According to ML-r2SCAN, Mg9ZnCd2Se4S8 in P-1 has a high-frequency dielectric constant ε_∞ (r2SCAN) of 4.84.